Estimates, from a fitted model

# ML-estimated hardness [GPa]
AuPb4 | 0.54
CoCuSe2 [R-3m] | 2.39
Li2Co3B2Mo3C8 | 13.4
Ti0.8Mg0.2N | 26.0
AgGeBiS | 1.38
Ca3GdBi3 | 1.91
Ga3GdC3 | 9.9
Rh0.94Ir0.06B1.1 | 15.5
SmNi2B2Si | 11.3
CaCd | 0.83
CaZn2Bi2 | 1.59
Nb11Ge8 | 8.9
Ti0.15Nb0.85C [Fm-3m] | 30.8
ordered Ba1.5Sr3.5Ge2N6 | 5.7
Nb0.8Rh0.2 | 4.01
OGeSe | 3.73
YCuB4 [Pbam] | 21.5
Ca(BrO3)2 | 2.35
TiPt2C3 | 12.3
CdSiN1.84S0.16Eu0.02O0.03 [Pna2_1] | 11.4
Ti3GaC [Pm-3m] | 8.3
Tl3AsO3 | 1.04
Cr2Rh | 5.1
Mn3Mo7 | 7.8